Machine-learning estimates, not calculations

When a Ti3Se4(10-10) (P63/m)/HfO2(100) (P42/nmc) junction is calculated with estimated r2SCAN+rVV10 (remark: this method failed a lab check: work of separation), the ideal work of separation (W_sep) is 1.7 J m⁻².
When La(001) in contact with C54-type TiSi2(111) is calculated with estimated r2SCAN+rVV10 (remark: this method has passed no lab check, and failed one on pairs that react), the separation work is 2.65 J m⁻².
We ran estimated r2SCAN+rVV10 on a Zr2InN(0001) (P63/mmc)/ZnSe2(110) (Pa-3) junction (remark: this method failed a lab check: work of separation) and found that its ideal work of separation (W_sep) is 3.67 J m⁻².
When a NaTmS2(10-14) (R-3m)/BN(0001) (P63/mmc) junction is calculated with estimated r2SCAN+rVV10, the ideal work of separation (W_sep) is 0.29 J m⁻².
When a NbAs(001) (I41md)/Ni2Si(100) (Pnma) junction is calculated with estimated r2SCAN+rVV10, the ideal work of separation (W_sep) is 4.51 J m⁻².
We ran estimated r2SCAN+rVV10 on an YSe(100) (Fm-3m)/Au(110) (Fm-3m) junction and found that its ideal work of separation (W_sep) is 2 J m⁻².
When NiAl(110) on TaN-ended Ta2N(10−11) (ε-Fe2N structure) is calculated with estimated r2SCAN+rVV10 (remark: this method has passed no lab check, and failed one on pairs that react), the separation work is 2.63 J m⁻².
We ran estimated r2SCAN+rVV10 on a FeAs2(001) (Pnnm)/CaMg2N2(0001) (P-3m1) junction and found that its ideal work of separation (W_sep) is 1.3 J m⁻².
When W(110) in contact with TiB(101) is calculated with estimated r2SCAN+rVV10 (remark: this method has passed no lab check, and failed one on pairs that react), the separation work is 4.45 J m⁻².
We ran estimated r2SCAN+rVV10 on a PrMg2(100) (Fd-3m)/NbP(001) (I41md) junction and found that its ideal work of separation (W_sep) is 2.95 J m⁻².
We ran estimated r2SCAN+rVV10 on Pb(111) in contact with LiTaO3(11−20) (remark: this method failed a lab check: a work of adhesion's change between two substrates) and found that its separation work is 0.43 J m⁻².
When Fm-3m LiI(110) on R-3m Ca2PI(10-14) is calculated with estimated r2SCAN+rVV10, the ideal work of separation (W_sep) is 0.44 J m⁻².
When P4/mmm MnAl(001) on P4/mbm V3B2(110) is calculated with estimated r2SCAN+rVV10, the ideal work of separation (W_sep) is 5.19 J m⁻².
We ran estimated r2SCAN+rVV10 on a NbN(10-12) (P-6m2)/YbIn(100) (Pm-3m) junction and found that its ideal work of separation (W_sep) is 2.94 J m⁻².
We ran estimated r2SCAN+rVV10 on a WC(10-10) (P-6m2)/ScB2(11-20) (P6/mmm) junction and found that its ideal work of separation (W_sep) is 4.25 J m⁻².
When an AgLaOS(102) (P4/nmm)/LiH(100) (Fm-3m) junction is calculated with estimated r2SCAN+rVV10, the ideal work of separation (W_sep) is 0.71 J m⁻².
We ran estimated r2SCAN+rVV10 on Ibam SiSe2(100) on I41/amd BaCu2O2(100) and found that its ideal work of separation (W_sep) is 0.41 J m⁻².
We ran estimated r2SCAN+rVV10 on Fm-3m HfB12(110) on R-3c Ga2O3(01-12) (remark: this method failed a lab check: work of separation) and found that its ideal work of separation (W_sep) is 3.09 J m⁻².
When Fm-3m Ag(111) on Fm-3m PtIn2(110) is calculated with estimated r2SCAN+rVV10, the ideal work of separation (W_sep) is 1.84 J m⁻².
When a ScPd3(111) (Pm-3m)/LaRhO3(110) (Pnma) junction is calculated with estimated r2SCAN+rVV10 (remark: this method failed a lab check: work of separation), the ideal work of separation (W_sep) is 2.98 J m⁻².
We ran estimated r2SCAN+rVV10 on Os(0001) in contact with Ti-terminated TiB2(0001) (remark: this method has passed no lab check, and failed one on pairs that react) and found that its separation work is 6.03 J m⁻².
We ran estimated r2SCAN+rVV10 on a Nb(100) (Im-3m)/SnS(100) (Pnma) junction (remark: this method failed a lab check: work of separation) and found that its ideal work of separation (W_sep) is 2.66 J m⁻².
When P63/mmc Lu(10-11) on P-62m Pd2Si(10-10) is calculated with estimated r2SCAN+rVV10, the ideal work of separation (W_sep) is 3.9 J m⁻².
We ran estimated r2SCAN+rVV10 on Fe(110) in contact with Ti-terminated CaTiO3(010) (remark: this method failed a lab check: a work of adhesion's change between two substrates) and found that its separation work is 2.02 J m⁻².
We ran estimated r2SCAN+rVV10 on an AcOCl(001) (P4/nmm)/BaHCl(101) (P4/nmm) junction and found that its ideal work of separation (W_sep) is 0.64 J m⁻².
When Ag(001) on NbN(110) (rock salt structure) is calculated with estimated r2SCAN+rVV10 (remark: this method has passed no lab check, and failed one on pairs that react), the separation work is 2.2 J m⁻².
We ran estimated r2SCAN+rVV10 on Pm-3m YZn(111) on R-3c GaF3(0001) (remark: this method failed a lab check: work of separation) and found that its ideal work of separation (W_sep) is 3.77 J m⁻².
When a TiTe2(0001) (P-3m1)/Cu3Al(001) (Pmmn) junction is calculated with estimated r2SCAN+rVV10, the ideal work of separation (W_sep) is 0.93 J m⁻².
We ran estimated r2SCAN+rVV10 on a ZnTe(110) (F-43m)/RbErS2(10-14) (R-3m) junction and found that its ideal work of separation (W_sep) is 0.4 J m⁻².
When Pm-3m CoAl(100) on P-31m Ta2N(10-10) is calculated with estimated r2SCAN+rVV10, the ideal work of separation (W_sep) is 5.14 J m⁻².
When a Pb(100) (Fm-3m)/Bi(01-15) (R-3m) junction is calculated with estimated r2SCAN+rVV10, the ideal work of separation (W_sep) is 0.66 J m⁻².
When CuAu(101) in contact with TaN-terminated Ta2N(−12−11) is calculated with estimated r2SCAN+rVV10 (remark: this method has passed no lab check, and failed one on pairs that react), the separation work is 3.12 J m⁻².